Surrogate-model predictions

According to ML-predicted HSE06, Mn on the Si site paired with interstitial O in β-Si3N4 has a defect-pair binding energy for Mn_Si(-1) + O_i(0) → Mn_Si–O_i(-1) of 1.31 eV.
According to surrogate HSE06, Na occupying one Zr site directly beside In on the Zr sublattice in monoclinic ZrO2 (P21/c) (remark: shallow levels aren't counted) has a thermodynamic charge transition level (-1/-2) from the valence band of 1.11 eV.
According to surrogate r2SCAN, migration of interstitial Pd in Y3Al5O12 (Ia-3d) (garnet, charge +3) has a migration energy of 1.03 eV.
According to ML-predicted HSE06, a single Al atom replacing Hf and the Fe_i defect side by side in monoclinic HfO2 (P21/c) has a defect-pair binding energy for Al_Hf(-1) + Fe_i(+2) → Al_Hf–Fe_i(+1) of 1.57 eV.
At the estimated HSE06 level, a nearest-neighbor pair of a Be_i interstitial and a Si_Ga substitution in wurtzite GaN (remark: shallow levels aren't counted) shows a +3/+1 charge-state transition energy above the VBM of 2.81 eV.
At the ML-estimated HSE06 level, the Ti-on-B substitution adjacent to K at an interstitial site in zinc-blende BAs (remark: shallow levels aren't counted) shows a +2/+1 charge-state transition energy above the VBM of 0.56 eV.
According to ML-HSE06, Li at an interstitial site with the O monovacancy as its nearest neighbour in bixbyite In2O3 (Ia-3) (remark: shallow levels aren't counted) has a depth of the +3/+2 level below the CBM of 0.35 eV.
At the ML-predicted HSE06 level, As on Si's site next to interstitial Cr in 4H-SiC shows an energy released by the reaction As_Si(+1) + Cr_i(0) → As_Si–Cr_i(+1) of 0.23 eV.
At the ML-HSE06 level, Br_int in the +3 charge state in zinc-blende AlAs shows a long-range migration barrier of 1.77 eV.
According to ML-HSE06, I_int [+3] in La2O3 (hexagonal) has a diffusion barrier of 1.44 eV.
At the ML-estimated HSE06 level, the nearest-neighbour pair of one Ga atom in place of a host Sn atom and Mg substituting for Sn in alpha-SnO shows a binding energy for E_F pinned at the valence band's top of 0.08 eV.
At the ML-predicted HSE06 level, the first-neighbour pair formed by substitutional Zn on the Ge site and a single Zn atom replacing Ge in diamond-cubic Ge (Fd-3m) shows a binding energy (positive if they attract) (Zn_Ge(-2) + Zn_Ge(-2) + 3 h⁺ → Zn_Ge–Zn_Ge(-1)) of -0.11 eV.